Surrogate-model predictions

We ran surrogate r2SCAN+rVV10 on rutile IrO2(100) on hexagonal Nb3Te4(10-10) and found that its ideal work of separation (W_sep) is 2.25 J/m².

When cubic MgAu(110) on trigonal HfS2(0001) is calculated with surrogate r2SCAN+rVV10 (remark: this method failed a lab check: work of separation), the ideal work of separation (W_sep) is 0.67 J/m².

We ran surrogate r2SCAN+rVV10 on Nb(110) in contact with Si-terminated RuSi(111) (remark: this method has passed no lab check, and failed one on pairs that react) and found that its separation work is 4.05 J/m².

When trigonal Co2AlSi2(11-20) on cubic CeO2(110) is calculated with surrogate r2SCAN+rVV10 (remark: this method failed a lab check: work of separation), the ideal work of separation (W_sep) is 1.68 J/m².

When AlB2-type YSi2(10-11) on cubic RbI(100) is calculated with surrogate r2SCAN+rVV10 (remark: this method failed a lab check: work of separation), the ideal work of separation (W_sep) is 0.38 J/m².

When Au(001) on LaAlO3(10−10) (rhombohedral perovskite structure) is calculated with surrogate r2SCAN+rVV10 (remark: this method failed a lab check: a work of adhesion's change between two substrates), the separation work is 0.83 J/m².

When P63/mmc Cd(10-10) on Fddd TiSi2(010) is calculated with surrogate r2SCAN+rVV10, the ideal work of separation (W_sep) is 1.61 J/m².

When P212121 BeO2H2(001) on Fm-3m NaF(100) is calculated with surrogate r2SCAN+rVV10, the ideal work of separation (W_sep) is 0.43 J/m².

We ran surrogate r2SCAN+rVV10 on hexagonal Be(0001) on hexagonal Tc(10-10) and found that its ideal work of separation (W_sep) is 4.29 J/m².

We ran surrogate r2SCAN+rVV10 on bcc K(100) on cubic CaO(100) (remark: this method failed a lab check: work of separation) and found that its ideal work of separation (W_sep) is 0.22 J/m².

When orthorhombic Ni2Ge(100) on orthorhombic PtGe(011) is calculated with surrogate r2SCAN+rVV10, the ideal work of separation (W_sep) is 2.13 J/m².

When tetragonal TiAl3(001) on cubic Nb3Pt(100) is calculated with surrogate r2SCAN+rVV10, the ideal work of separation (W_sep) is 4.41 J/m².

We ran surrogate r2SCAN+rVV10 on rhombohedral BiI3(01-12) on tetragonal BaWO4(112) and found that its ideal work of separation (W_sep) is 0.48 J/m².

When rhombohedral B(01-12) on β-TeO3(01-12) is calculated with surrogate r2SCAN+rVV10, the ideal work of separation (W_sep) is 6.21 J/m².

When cubic CoO(100) on tetragonal LaOCl(001) is calculated with surrogate r2SCAN+rVV10, the ideal work of separation (W_sep) is 0.54 J/m².

We ran surrogate r2SCAN+rVV10 on orthorhombic ZrGe2(010) on perovskite YScO3(100) (remark: this method failed a lab check: work of separation) and found that its ideal work of separation (W_sep) is 1.39 J/m².

When β-Mg2Si(111) on orthorhombic PdS2(001) is calculated with surrogate r2SCAN+rVV10, the ideal work of separation (W_sep) is 0.66 J/m².

We ran surrogate r2SCAN+rVV10 on Ga(010) in contact with anatase-structured TiO2(001) (remark: this method failed a lab check: a work of adhesion's change between two substrates) and found that its separation work is 0.7 J/m².

When I4/mcm Co2B(211) on Im-3m Cs(110) is calculated with surrogate r2SCAN+rVV10, the ideal work of separation (W_sep) is 1 J/m².

When P63/mmc Tc(10-10) on Pbcn Rh2S3(100) is calculated with surrogate r2SCAN+rVV10 (remark: this method failed a lab check: work of separation), the ideal work of separation (W_sep) is 3.05 J/m².

When fcc Cu(110) on hexagonal SrCuAs(0001) is calculated with surrogate r2SCAN+rVV10 (remark: this method failed a lab check: work of separation), the ideal work of separation (W_sep) is 1.15 J/m².

We ran surrogate r2SCAN+rVV10 on rhombohedral MgB9N(0001) on rhombohedral Tl2O(0001) and found that its ideal work of separation (W_sep) is 0.48 J/m².

We ran surrogate r2SCAN+rVV10 on tetragonal Ni2B(101) on half-Heusler YPtSb(100) (remark: this method failed a lab check: work of separation) and found that its ideal work of separation (W_sep) is 2.49 J/m².

We ran surrogate r2SCAN+rVV10 on Ga(010) in contact with Al-terminated AlB2(0001) (remark: this method has passed no lab check, and failed one on pairs that react) and found that its separation work is 1.75 J/m².